Neural-network predictions for possibly hypothetical materials

Task: estimate the ML-r²SCAN+rVV10 result for the tetragonal As2CdGe (110) surface (#122).
Answer: VBM depth below vacuum 5.21 eV

Q: What does ML-HSE give for NaAuS2 (P21/c)?
A: The estimated electronic band gap is 1.96 eV.